Estimates, from a fitted model

# ML-estimated band gap energy [electron volts]; ML-estimated volume per atom [Å³ per atom]; ML-estimated shear modulus μ [GPa]; ML-estimated Debye temperature [K]; ML-estimated static dielectric constant
InP0.97Sb0.03 is 1.3 25.6 33 297 12.9
Pt0.9Sr0.1P2S6 (space group C2) is 1.8 22.4 13 210 9.4
Cs2C2HS2BrN2 is 4.4 24.7 5.2 138 5.8
Ta2Fe2Co2O9 is 2.3 11.22 56 404 16.5
SmN5Ce3 is 1.6 15.79 66 373 32.4
SnO1.8Br0.2 is 3.4 13.94 56 395 12.4
SmLuO3 is 5.5 13.96 79 396 23.1
YTiAlO5 (space group Pbam, orthorhombic) is 3.6 11.37 90 636 18.2
SrSn2O5 is 3.8 13.38 63 430 12.5
LiAg2.96Cu0.04TiS4 (space group P-43m) is 2.1 21.8 13 210 7.3
Er0.96Gd0.04FeO3 is 2.1 11.21 90 484 27.5
HoH2AsO5 (space group P21, monoclinic) is 5.3 10.84 40 405 9.6
Sm0.7Nd0.3ScO3 is 5.4 12.89 90 513 23.4
In0.6Ga0.4P is 1.8 23.2 40 343 12.1
TiCu3AgSe4 is 1.3 20.8 23 229 9.8
CoAs1.25P0.75 (space group Pnnm, orthorhombic) is 0.37 14.47 110 525 32.0
Si0.7Ge0.3H2CCl2 is 5.0 18.31 4.3 189 3.98
VNiO2 is 0.9 10.01 66 471 13.2
Tl0.25Li0.25GePb1.75S4 is 2.0 24.8 15 190 38.2
Nd2Ga2H2O7 is 4.7 10.97 59 444 15.8
Li3CaCN3 is 4.1 11.99 26 489 9.9
Zn0.9In0.1S (space group P63mc, hexagonal) is 3.3 20.4 30 327 9.0
SrHo2NiO5 (space group Immm) is 2.6 12.96 77 380 19.3
Na4ZnAs2 is 1.4 27.1 12 245 9.9